Surrogate-model predictions

zinc-blende GaAs (space group F-43m), Cd on Ga's site next to Cu on Ga's site / surrogate HSE06 (remark: shallow levels aren't counted) / (-/2-) thermodynamic transition level above the valence band edge 0.41 eV
hafnium zirconate (space group Pc), Ga atom occupying an O lattice site next to F in an interstitial position (Ga_O–F_i), an ordered alloy / ML-HSE06 (remark: shallow levels aren't counted) / (4+/2+) thermodynamic transition level above the valence band edge 2.29 eV
cubic diindium trioxide, Sc atom occupying an In lattice site next to a Zr atom occupying an In lattice site (Sc_In–Zr_In) / surrogate HSE06 (remark: shallow levels aren't counted) / (2+/+) thermodynamic transition level above the valence band edge 0.1 eV
indium gallium zinc oxide (space group P2/m), La atom occupying an In lattice site next to antisite Zn on the Ga sublattice (La_In–Zn_Ga), an ordered alloy / ML-HSE06 (remark: shallow levels aren't counted) / (0/-) thermodynamic transition level above the valence band edge 0.69 eV
wurtzite AlN (space group P63mc), C on N's site next to Zn on Al's site / estimated HSE06 (remark: shallow levels aren't counted) / (-/2-) thermodynamic transition level above the valence band edge 2.9 eV
monoclinic ZrO2 (space group P21/c), Mg on Zr's site next to interstitial Na / estimated HSE06 (remark: shallow levels aren't counted) / (+/-) thermodynamic transition level above the valence band edge 1.09 eV
wurtzite GaN (space group P63mc), vacancy of N next to interstitial Na / surrogate HSE06 (remark: shallow levels aren't counted) / (2+/+) thermodynamic transition level above the valence band edge 2.4 eV
h-BN (space group P63/mmc), Ge on B's site next to Mg on B's site / ML-predicted HSE06 (remark: shallow levels aren't counted) / (+/0) thermodynamic transition level above the valence band edge 1.21 eV
β-gallium sesquioxide (space group C2/m), Cu atom occupying a Ga lattice site next to a Zn atom occupying a Ga lattice site (Cu_Ga–Zn_Ga) / estimated HSE06 (remark: shallow levels aren't counted) / (0/-) thermodynamic transition level above the valence band edge 1.3 eV
polar orthorhombic hafnium(IV) oxide (space group Pca2_1), La atom occupying a Hf lattice site next to a Mn atom occupying a Hf lattice site (La_Hf–Mn_Hf) / estimated HSE06 (remark: shallow levels aren't counted) / (+/0) thermodynamic transition level above the valence band edge 0.9 eV
ceria (CeO2) (space group Fm-3m), Fe on Ce's site next to W on Ce's site / estimated HSE06 (remark: shallow levels aren't counted) / (2+/+) thermodynamic transition level above the valence band edge 1.41 eV
zinc-blende ZnSe, Ca atom occupying a Zn lattice site next to a Si atom occupying a Se lattice site (Ca_Zn–Si_Se) / estimated HSE06 (remark: shallow levels aren't counted) / (2+/0) thermodynamic transition level above the valence band edge 0.28 eV
β-Si3N4 (space group P63/m), Ge on Si's site next to interstitial Cr / ML-predicted HSE06 (remark: shallow levels aren't counted) / (0/-) thermodynamic transition level above the valence band edge 3.94 eV
zinc-blende ZnS, Sn atom occupying a Zn lattice site next to Mn in an interstitial position (Sn_Zn–Mn_i) / estimated HSE06 (remark: shallow levels aren't counted) / (0/-) thermodynamic transition level above the valence band edge 2.88 eV
zinc-blende gallium(III) antimonide (space group F-43m), Be in an interstitial position next to Mn in an interstitial position (Be_i–Mn_i) / ML-predicted HSE06 (remark: shallow levels aren't counted) / (2+/+) thermodynamic transition level above the valence band edge 0.05 eV
cubic diamond (carbon), substitutional Mg next to Co in an interstitial position (Mg_C–Co_i) / ML-predicted HSE06 (remark: shallow levels aren't counted) / (+/0) thermodynamic transition level above the valence band edge 1.6 eV
low quartz (silicon(IV) oxide), antisite Si on the O sublattice next to an Y atom occupying a Si lattice site (Si_O–Y_Si) / ML-predicted HSE06 (remark: shallow levels aren't counted) / (3+/2+) thermodynamic transition level above the valence band edge 1.71 eV
4H-carborundum, Al atom occupying a C lattice site next to Cl in an interstitial position (Al_C–Cl_i) / ML-HSE06 (remark: shallow levels aren't counted) / (2+/+) thermodynamic transition level above the valence band edge 0.63 eV
zinc-blende indium monophosphide, Ga atom occupying a P lattice site next to Cr in an interstitial position (Ga_P–Cr_i) / ML-predicted HSE06 (remark: shallow levels aren't counted) / (+/0) thermodynamic transition level above the valence band edge 0.48 eV
antiferrodistortive strontium titanium trioxide, Fe atom occupying a Sr lattice site next to a S atom occupying an O lattice site (Fe_Sr–S_O) / ML-predicted HSE06 (remark: shallow levels aren't counted) / (5+/4+) thermodynamic transition level above the valence band edge 1.18 eV
rutile titanium(IV) oxide, Si atom occupying an O lattice site next to Fe in an interstitial position (Si_O–Fe_i) / surrogate HSE06 (remark: shallow levels aren't counted) / (+/0) thermodynamic transition level above the valence band edge 2.72 eV
ZrSiO4 (space group I41/amd), Mg on Zr's site next to Zn on Zr's site / ML-predicted HSE06 (remark: shallow levels aren't counted) / (-/2-) thermodynamic transition level above the valence band edge 1.31 eV
rock-salt magnesium monoxide, C atom occupying an O lattice site next to an In atom occupying a Mg lattice site (C_O–In_Mg) / ML-estimated HSE06 (remark: shallow levels aren't counted) / (5+/3+) thermodynamic transition level above the valence band edge 1.17 eV
cubic boron monoarsenide (space group F-43m), S atom occupying an As lattice site next to Na in an interstitial position (S_As–Na_i) / ML-estimated HSE06 (remark: shallow levels aren't counted) / (2+/0) thermodynamic transition level above the valence band edge 1.03 eV
wurtzite zinc monoxide (space group P6_3mc), Ge atom occupying a Zn lattice site next to a Zn vacancy (Ge_Zn–V_Zn) / estimated HSE06 (remark: shallow levels aren't counted) / (2+/+) thermodynamic transition level above the valence band edge 0.01 eV
cubic yttrium sesquioxide, O vacancy next to C in an interstitial position (V_O–C_i) / ML-HSE06 (remark: shallow levels aren't counted) / (0/-) thermodynamic transition level above the valence band edge 4.21 eV
zinc-blende SiGe, Al atom occupying a Ge lattice site next to a Sc atom occupying a Si lattice site (Al_Ge–Sc_Si), an ordered alloy / surrogate HSE06 (remark: shallow levels aren't counted) / (0/-) thermodynamic transition level above the valence band edge 0.17 eV
rhombohedral lanthanum aluminium oxide (space group R-3c), Ag atom occupying a La lattice site next to a Ga atom occupying an Al lattice site (Ag_La–Ga_Al) / ML-predicted HSE06 (remark: shallow levels aren't counted) / (0/-) thermodynamic transition level above the valence band edge 0.77 eV
zinc-blende gallium monophosphide (space group F-43m), Al atom occupying a Ga lattice site next to a Zr atom occupying a Ga lattice site (Al_Ga–Zr_Ga) / ML-estimated HSE06 (remark: shallow levels aren't counted) / (0/-) thermodynamic transition level above the valence band edge 2.14 eV
2H-tungsten(IV) selenide, Li atom occupying a W lattice site next to H in an interstitial position (Li_W–H_i) / surrogate HSE06 (remark: shallow levels aren't counted) / (0/-) thermodynamic transition level above the valence band edge 0.43 eV
tetragonal germanium(IV) oxide, Ti atom occupying a Ge lattice site next to a Zn atom occupying a Ge lattice site (Ti_Ge–Zn_Ge) / ML-HSE06 (remark: shallow levels aren't counted) / (+/0) thermodynamic transition level above the valence band edge 0.19 eV
diamond-cubic germanium (space group Fd-3m), substitutional Ni next to Ni in an interstitial position (Ni_Ge–Ni_i) / ML-predicted HSE06 (remark: shallow levels aren't counted) / (0/2-) thermodynamic transition level above the valence band edge 0.43 eV